Estimates for ideal, clean interfaces

ML-predicted r²SCAN+rVV10 predicts that NaF (100) covered by CaI₂ (0001) has a work of separation of 0.16 J/m^2.